Properties predicted by machine learning for materials that may not exist:

formula; space group; system; method; remark; (-/0) level relative to the valence band maximum [eV]
Al₂Sn(BO₃)₂F₂; I4₁/amd; selenium replacing fluorine; ML-DFT-HSE06; further charges may be stable; 2.37
AgZn2InTe4; Cm; Zn on In's site; ML-DD-RSH-CAM; further charges may be stable; 0.04
SrCa₃Zr₄F₂₄; P2/c; sulfur replacing fluorine; ML-r²SCAN+rVV10 with HSE06 band edges; further charges may be stable; 4.82
calcium tungsten oxide; I4₁/a; zirconium replacing oxygen; ML-DFT-HSE06; further charges may be stable; 4.71
Ba₂MgC₆O₆N₆; R3̄; nickel replacing magnesium; ML-DFT-HSE06; further charges may be stable; 4.75
Bi2Ge3O9; P63/m; Sb on Bi's site; ML-DD-RSH-CAM; further charges may be stable; 4.42
GeSe; Pnma; B on Ge's site; ML-DD-RSH-CAM; further charges may be stable; 0.71
NaB₃S₅; P1; aluminum replacing sodium; ML-DD-RSH-CAM; further charges may be stable; 3.37
AuP2; P21/c; Si on P's site; ML-r²SCAN with HSE06 band edges; further charges may be stable; 0.01
Sr₂GaNbO₆; I4/m; carbon replacing oxygen; ML-r²SCAN with HSE06 band edges; further charges may be stable; 2.62
CdSiAsP; I2₁2₁2₁; lithium replacing cadmium; ML-DFT-HSE06; further charges may be stable; 0.01
CaSnF6; C2/m; Sb on Sn's site; ML-DFT-HSE06; further charges may be stable; 5.95
Mg₂Ta₂SiPb₂O₁₁; Pnma; antimony replacing silicon; ML-DFT-HSE06; further charges may be stable; 2.63
Zn8TeSe7; F-43m; N on Se's site; ML-r²SCAN with HSE06 band edges; further charges may be stable; 0.08
Cu₆Cd₃Sn₃Se₄S₈; Cm; copper vacancy defect; ML-DFT-HSE06; further charges may be stable; 0.05
lutetium titanate; C2/m; aluminum replacing titanium; ML-DFT-HSE06; further charges may be stable; 1.08